Approximate values from a learned model for possibly hypothetical materials

PbSnO3/CaZr0.5Sn0.5O3 on La0.5Y0.5Sc0.75Lu0.25O3(001) was studied in an ML model of a dielectric-dependent hybrid + SOC (remark: this method failed a lab check), where its conduction-band edge of the second layer above that of the first layer equals 2.37 eV.

the SrZrxSn1−xO3 (x = 0.25)/Ba0.5Sr0.5Hf0.75Ti0.25O3 heterojunction, strained to Sr0.5Ca0.5ZrO3 (001) was studied in an ML model of a dielectric-dependent hybrid + SOC (remark: this method failed a lab check), where its conduction-band edge of the second layer above that of the first layer equals -0.38 eV.

Within an ML model of a dielectric-dependent hybrid + SOC, the Ca0.5Pb0.5Zr0.5Ge0.5O3/AgNbO3 heterojunction, strained to La0.5Bi0.5Ga0.75Sc0.25O3 (001) (remark: this method failed a lab check) is found to have a conduction-band edge of the second layer above that of the first layer of -2.58 eV.

Within an ML model of a dielectric-dependent hybrid + SOC, La0.5Y0.5Sc0.75Lu0.25O3/SrSnO3 on PrScO3(001) (remark: this method failed a lab check) is found to have a conduction-band edge of the second layer above that of the first layer of -2.83 eV.

Within an ML model of a dielectric-dependent hybrid + SOC, the β-(InxGa1−x)2O3 (x = 0.25)/β-Al0.25In0.25Ga1.5O3 heterojunction, strained to β-Al0.75In0.5Ga0.75O3 (010) (remark: this method failed a lab check) is found to have a conduction-band edge of the second layer above that of the first layer of 0.43 eV.

Within an ML model of a dielectric-dependent hybrid + SOC, the β-Al1.25In0.25Ga0.5O3/β-(AlxGa1−x)2O3 (x = 0.25) heterojunction, strained to β-Al1.25Ga0.75O3 (001) (remark: this method failed a lab check) is found to have a conduction-band edge of the second layer above that of the first layer of -0.21 eV.

the β-(InxGa1−x)2O3 (x = 0.125)/β-Al0.25In0.25Ga1.5O3 heterojunction, strained to β-Y2O3 (−201) was studied in an ML model of a dielectric-dependent hybrid + SOC (remark: this method failed a lab check), where its conduction-band edge of the second layer above that of the first layer equals 0.18 eV.

Within an ML model of a dielectric-dependent hybrid + SOC, the β-Ga2O3/β-(AlxGa1−x)2O3 (x = 0.75) heterojunction, strained to β-Ga2O3 (001) (remark: this method failed a lab check) is found to have a conduction-band edge of the second layer above that of the first layer of 1.26 eV.